V2IF·2H2O in Pmm2 by ML-DFT (r2SCAN) => formation energy from the elements -1.39 eV per atom